| compound | space group | theory | elastic constant (C12) [GPa] |
|---|---|---|---|
| Mg2MnAl | P63/mmc | ML-DFT-r2SCAN | 37 |